1. NaSr4B3N6 (space group #229): ML-r2SCAN meta-GGA electronic permittivity 3.82
2. Tl2PbCl6 (space group #14): ML-HSE06 hybrid DFT electronic permittivity 3.89
3. La2FeInO6 (space group #12): ML-HSE06 hybrid DFT electronic permittivity 4.64
4. K2La2IrO7 (space group #167): ML-r²SCAN and HSE06 electronic permittivity 4.43
5. La2CuTiO6 (space group P21/c): ML-r2SCAN meta-GGA electronic permittivity 6.00
6. Mg2TaNbS4 (space group #5): ML-r2SCAN meta-GGA electronic permittivity 13.0
7. ZnAl2TeSe3 (space group #1): ML-HSE06 hybrid DFT electronic permittivity 6.02
8. Mg2Zn2SSe3 (space group #5): ML-HSE06, on the structure from r²SCAN electronic permittivity in HSE06 4.87